# Output of a DFT surrogate for materials that may not exist

Calculations on Si9As15Te56S20 glass (at.%) with ML-r2SCAN+D3 (remark: a learned potential made the glass) yield a ΔEf of -0.05 eV atom⁻¹.
Calculations on Pb(111) on top of Ca-terminated CaTiO3(010) (orthorhombic perovskite type) with ML-r2SCAN+rVV10 with HSE06 band edges yield an electron barrier height of 1.22 eV.
With ML-DFT-r2SCAN, we obtain for rhombohedral CaPd(BO3)2 (space group R-3) a valence-band hole effective mass of 2.84 mₑ.
Calculations on cubic Ca3SnO(100) on top of hexagonal WSe2(0001) with ML-r2SCAN+rVV10 with HSE06 band edges yield a VBM of the film relative to the substrate of 1.69 eV.